Surrogate-model predictions

crystal; space group; system; functional; remark; result
alpha-Al2O3; -; Sn-for-Al substitution next to the vanadium interstitial; ML-predicted DFT-HSE06; -; Eb for EF at the CBM (energy cost of separating the pair) 1.09 eV
diamond cubic Si; No. 227; Na-Na pair (Na_i–Na_i); estimated DFT-HSE06; shallow levels aren't counted; trap level Et − Ev (+2/0) 0.98 eV
baddeleyite-type HfO2; -; Li-Na pair (Li_Hf–Na_Hf); estimated DFT-HSE06; shallow levels aren't counted; trap level Et − Ev (-1/-2) 1.26 eV
cubic diamond (C); -; Sn-Ti pair (Sn_C–Ti_C); ML-DFT-HSE06; -; Eb for Sn_C⁰ + Ti_C⁰ → (Sn_C–Ti_C)⁰ (energy cost of separating the pair) -1.03 eV
CuAu-I ordered In0.5Ga0.5As; No. 115; Ge-Si pair (Ge_Ga–Si_Ga), ordered alloy structure; estimated DFT-HSE06; -; Eb for Ge_Ga⁺¹ + Si_Ga⁺¹ → (Ge_Ga–Si_Ga)⁺² (energy cost of separating the pair) -0.28 eV
α-SnO; P4/nmm; interstitial H next to interstitial Li; ML-DFT-HSE06; -; Eb for EF at midgap (energy cost of separating the pair) -0.03 eV
wurtzite OZn; -; Ti hopping between interstitial positions, q = +4; surrogate DFT-r2SCAN; -; migration barrier 1.55 eV
zinc-blende AsGa; No. 216; Y-vacancy pair (Y_Ga–Vac_Ga); ML-DFT-HSE06; -; Eb for neutral defects (energy cost of separating the pair) 0.38 eV
h-BN; P63/mmc; Si on B's site next to Zr on B's site; ML-estimated DFT-HSE06; -; Eb for neutral defects (energy cost of separating the pair) 1.61 eV
baddeleyite (O2Zr); -; Hf-N pair (Hf_Zr–N_i); surrogate DFT-HSE06; -; Eb for Hf_Zr⁰ + N_i⁻² → (Hf_Zr–N_i)⁻² (energy cost of separating the pair) 0.04 eV
α-quartz O2Si; -; C-O pair (C_Si–O_Si); estimated DFT-HSE06; -; Eb for C_Si⁰ + O_Si⁻¹ → (C_Si–O_Si)⁻¹ (energy cost of separating the pair) 1.19 eV
InGaZnO4; P2/m; Nb on Zn's site next to Sc on Zn's site, an ordered alloy; surrogate DFT-HSE06; shallow levels aren't counted; trap level Et − Ev (+3/+2) 2.29 eV
rutile O2Ti; -; Nb-Ta pair (Nb_Ti–Ta_Ti); surrogate DFT-HSE06; -; Eb for Nb_Ti⁰ + Ta_Ti⁰ → (Nb_Ti–Ta_Ti)⁰ (energy cost of separating the pair) 0.03 eV
wurtzite GaN; No. 186; As-Fe pair (As_Ga–Fe_Ga); surrogate DFT-HSE06; -; Eb for EF at the CBM (energy cost of separating the pair) 0.28 eV
4H-CSi; -; Al-Ge pair (Al_C–Ge_Si); ML-DFT-HSE06; shallow levels aren't counted; trap level Et − Ev (+1/0) 0.85 eV
w-AlN; -; Mn-Sc pair (Mn_Al–Sc_Al); surrogate DFT-HSE06; shallow levels aren't counted; trap level Et − Ev (0/-1) 2.34 eV
rutile GeO2; -; B hopping between interstitial positions, q = -1; ML-predicted DFT-r2SCAN; -; migration barrier 1.8 eV
Ge; Fd-3m; Ti migration by the vacancy mechanism, diamond-cubic, on Ge's site, paired with a vacancy of Ge, charge 0; estimated DFT-HSE06; -; migration barrier 1.35 eV
sinoite (N2OSi2); -; nitrogen–oxygen divacancy (Vac_N–Vac_O); ML-predicted DFT-HSE06; -; Eb for Vac_N⁻¹ + Vac_O⁻¹ → (Vac_N–Vac_O)⁻² (energy cost of separating the pair) 0.77 eV
fluorite CaF2; -; C-Y pair (C_Ca–Y_Ca); estimated DFT-HSE06; shallow levels aren't counted; trap level Et − Ev (+1/-1) 6.38 eV
zinc-blende InP; No. 216; S-Li pair (S_P–Li_i); ML-predicted DFT-HSE06; -; Eb for S_P⁺¹ + Li_i⁺¹ + 2 e⁻ → (S_P–Li_i)⁰ (energy cost of separating the pair) -0.44 eV
zinc-blende Si0.5Ge0.5; -; C-Be pair (C_Si–Be_i), ordered alloy structure; estimated DFT-HSE06; shallow levels aren't counted; trap level Et − Ev (+2/+1) 0.05 eV
bixbyite In2O3; No. 206; S-H pair (S_O–H_i); estimated DFT-HSE06; -; Eb for S_O⁺⁶ + H_i⁺¹ → (S_O–H_i)⁺⁷ (energy cost of separating the pair) -1.63 eV
beta-Ga2O3; No. 12; Ga-Mn pair (Ga_O–Mn_i); ML-predicted DFT-HSE06; shallow levels aren't counted; trap level Et − Ev (+7/+5) 1.01 eV